Learned estimates of DFT results for real and hypothetical materials (not first-principles results).

ML-HSE06 predicts that orthorhombic Ag₅Bi₂Sb₃S₅O₅ (Fmm2) has a predicted band gap of 1.14 eV.
ML-HSE06 predicts that SPd2Au3 (P6/mmm) has a predicted band gap of 0.00 eV.
ML-HSE06 predicts that triclinic AcTcO₄F₂ (P1) has a predicted band gap of 4.44 eV.
ML-HSE06 predicts that triclinic C₂₅H₃₂N₂O₇ (P1) has a predicted band gap of 4.09 eV.
ML-GW (G0W0 from r²SCAN) gives rhombohedral SrCaMg₂S₆ (R3m) a predicted band gap of 3.53 eV.
ML-HSE06 predicts that ScCr2IrO6 (R3) has a predicted band gap of 3.20 eV.
ML-HSE06 gives Rb2SiO3 (Cmcm) a predicted band gap of 5.44 eV.
ML-HSE06 gives cubic CsCdBeClF₄ (F4̄3m) a predicted band gap of 5.45 eV.
ML-G0W0 with spin-orbit coupling predicts that monoclinic Zn₅In₂Te₈ (C2) has a predicted band gap of 1.74 eV.
ML-HSE06 gives PdAg2F (P-6m2) a predicted band gap of 0.00 eV.
ML-HSE06 gives rhombohedral Ba₄Mg₂B₃C₉O₁₅V₉ (R3) a predicted band gap of 1.23 eV.
ML-HSE06 gives orthorhombic NdTe₃ (Cmcm) (remark: 4f levels left out) a predicted band gap of 0.00 eV.
ML-HSE06 predicts that monoclinic Sr₂Au₃TaO₆ (C2/m) has a predicted band gap of 2.73 eV.
ML-HSE06 predicts that triclinic H₂₇C₂₄N₅Cl₄O₇ (P1̄) has a predicted band gap of 3.01 eV.
an ML model of an optimally tuned hybrid with spin-orbit coupling gives monoclinic Ag₄MgGe₂S₇ (Cc) a predicted band gap of 2.51 eV.
ML-HSE06 predicts that orthorhombic Ag₂PdCl₄ (Cmce) has a predicted band gap of 2.29 eV.